Values estimated by a neural network for materials that may not exist (not first-principles results)

Calculations on NbRh3(100)/CuInSe2(101) with ML-r2SCAN+rVV10 (remark: this method failed a lab check) yield a separation work of 2.54 J m-2. With ML-r2SCAN+rVV10, we obtain for Ag(100)/Co2AlSi2(01-11) (remark: this method failed a lab check) a separation work of 2.23 J m-2. With ML-r2SCAN+rVV10, we obtain for TbAsO4(100)/GdGaO3(100) (remark: this method failed a lab check) a separation work of 1.84 J m-2. Calculations on PbTi3O7(100)/Ta(110) with ML-r2SCAN+rVV10 (remark: this method failed a lab check) yield a separation work of 2.12 J m-2.